Estimates for ideal, clean interfaces

When In(110) on an AgInSe₂(101) substrate is calculated with surrogate r2SCAN+rVV10 (remark: this method failed a lab check: work of separation), the W_sep is 0.75 J/m^2.

When W₅Si₃(110) on a ScPt(110) substrate is calculated with surrogate r2SCAN+rVV10, the W_sep is 3.36 J/m^2.

When Pd(100) on a Bi₂MoO₆(110) substrate is calculated with surrogate r2SCAN+rVV10 (remark: this method failed a lab check: work of separation), the W_sep is 1.22 J/m^2.

We ran surrogate r2SCAN+rVV10 on Cs₂ZrCl₆(110) on an AlInAs₂(100) [zincblende (110)] substrate and found that its W_sep is 0.24 J/m^2.

We ran surrogate r2SCAN+rVV10 on Cmcm Pd3S(001) on R-3 ZnSnF6(01-12) (remark: this method failed a lab check: work of separation) and found that its W_sep is 0.54 J/m^2.

When Cr₃Si(110) on a GaAs(110) substrate is calculated with surrogate r2SCAN+rVV10 (remark: this method failed a lab check: work of separation), the W_sep is 3.32 J/m^2.

We ran surrogate r2SCAN+rVV10 on WC(112̄0) on a rhombohedral Ga₂O₃(0001) substrate (remark: this method failed a lab check: work of separation) and found that its W_sep is 2.17 J/m^2.

We ran surrogate r2SCAN+rVV10 on Be(101̄1) on a cubic CdS(110) substrate (remark: this method failed a lab check: work of separation) and found that its W_sep is 1.32 J/m^2.

We ran surrogate r2SCAN+rVV10 on LiC(101) on a Li₂S(110) substrate and found that its W_sep is 0.48 J/m^2.

We ran surrogate r2SCAN+rVV10 on LiZn(111) on a KLaS₂(0001) substrate (remark: this method failed a lab check: work of separation) and found that its W_sep is 0.76 J/m^2.

When TbTe(100) on a SrGa₄(112) substrate is calculated with surrogate r2SCAN+rVV10, the W_sep is 1.06 J/m^2.

We ran surrogate r2SCAN+rVV10 on C2/m Ga2O3(100) on Pm-3m RbGeI3(100) and found that its W_sep is 0.23 J/m^2.

When PdTe(101̄0) on a BaNbO₃(100) substrate is calculated with surrogate r2SCAN+rVV10, the W_sep is 1.24 J/m^2.

We ran surrogate r2SCAN+rVV10 on InGaAs₂(001) [zincblende (100)] on a BaMg₂Sb₂(0001) substrate and found that its W_sep is 0.96 J/m^2.

We ran surrogate r2SCAN+rVV10 on GaAs(110) on a Mg₂Ge(110) substrate and found that its W_sep is 1 J/m^2.

When YB₄(100) on a RuAl(111) substrate is calculated with surrogate r2SCAN+rVV10, the W_sep is 4.5 J/m^2.

When HoHg(110) on a GeSe(100) substrate is calculated with surrogate r2SCAN+rVV10 (remark: this method failed a lab check: work of separation), the W_sep is 1.53 J/m^2.

We ran surrogate r2SCAN+rVV10 on CsHgF₃(100) on a GaSe(0001) (P6₃/mmc) substrate and found that its W_sep is 0.39 J/m^2.

We ran surrogate r2SCAN+rVV10 on Ti₂GaN(0001) on a RbErS₂(0001) substrate (remark: this method failed a lab check: work of separation) and found that its W_sep is 0.39 J/m^2.

We ran surrogate r2SCAN+rVV10 on MnAs(101̄0) on a ScGe₂(010) substrate and found that its W_sep is 1.77 J/m^2.

We ran surrogate r2SCAN+rVV10 on the Ni(111)–FeB-structured TiSi(110) interface (remark: this method has passed no lab check, and failed one on pairs that react) and found that its W_sep is 3.87 J/m^2.

We ran surrogate r2SCAN+rVV10 on Cu₂S(102) on a TmN(100) substrate and found that its W_sep is 1.26 J/m^2.

When Ti₃AlN(100) on a ScAl₃(111) substrate is calculated with surrogate r2SCAN+rVV10, the W_sep is 2.5 J/m^2.

We ran surrogate r2SCAN+rVV10 on ScTe(101̄1) on a BAs(110) substrate (remark: this method failed a lab check: work of separation) and found that its W_sep is 1.51 J/m^2.